Surrogate-model predictions

At the estimated HSE06 level, Y migration by the vacancy mechanism in SiC in P63mc (4H, on Si's site, paired with a vacancy of Si, charge +3) shows a migration energy of 5.29 eV.

According to estimated r2SCAN, As(i) in charge state +5 in rock-salt MgO has a kinetic barrier to long-range diffusion of 3.05 eV.

According to surrogate r2SCAN, substitutional P on the As sublattice diffusing with a As vacancy, q = +3 in zinc-blende GaAs has a migration enthalpy of 2.03 eV.

At the ML-predicted r2SCAN level, Re on the Al site paired with a Al vacancy with charge -4 in Al2O3 in C2/m (θ-phase) shows a migration barrier of 2.6 eV.

According to ML-r2SCAN, substitutional Pt on the Si sublattice diffusing with a Si vacancy in NiSi (orthorhombic) has an activation energy for migration of 1.8 eV.

At the estimated HSE06 level, Si(i) carrying total charge +4 in C (diamond-cubic) shows a hopping barrier for long-range diffusion of 2.85 eV.

At the ML-r2SCAN level, diffusing Cr interstitials in charge state +1 in wurtzite GaN shows a hopping barrier for long-range diffusion of 1.33 eV.

According to ML-estimated r2SCAN, the Cr interstitial [+3] in bulk 2H-WS2 has a migration barrier of 1.36 eV.

At the ML-estimated r2SCAN level, migration of interstitial As in ZrSiO4 in I41/amd (zircon-type, charge +3) shows an energy barrier for diffusion (excluding formation) of 1.34 eV.

According to ML-predicted r2SCAN, interstitial C carrying total charge -2 in Si3N4 in P63/m (β-phase) has a migration barrier of 1.01 eV.

According to ML-predicted r2SCAN, Be migration by the vacancy mechanism in GaP in F-43m (zinc-blende, on Ga's site, paired with a vacancy of Ga, charge -4) has a migration barrier of 2.05 eV.

At the estimated HSE06 level, interstitially diffusing Sb in the +2 charge state in ZnTe (zinc-blende) shows a hopping barrier for long-range diffusion of 0.86 eV.